Estimates from a network trained on simulations for known or invented materials (not first-principles results)

SrSc [Fdd2, orthorhombic]
functional: ML-r²SCAN
universal anisotropy index: 0.77